Machine-learning estimates, not calculations

Task: estimate the ML-estimated r2SCAN+rVV10 result for BaSi$_{2}$O$_{5}$ (100) covered by CoGa$_{3}$ (111) (remark: this method failed a lab check: work of separation).
Answer: work of separation per unit area 0.66 J/m²

Task: estimate the ML-estimated r2SCAN+rVV10 result for PrOCl (001) covered by LiTl (110) (remark: this method failed a lab check: work of separation).
Answer: work of separation per unit area 0.34 J/m²

Q: What does ML-estimated r2SCAN+rVV10 give for Pnma PdSi(101) on Cmcm LaRh(010)?
A: The work of separation per unit area is 2.1 J/m².

Q: What does ML-estimated r2SCAN+rVV10 give for cubic LaAlO$_{3}$ (110) covered by Sr$_{2}$ZnN$_{2}$ (001)?
A: The work of separation per unit area is 0.77 J/m².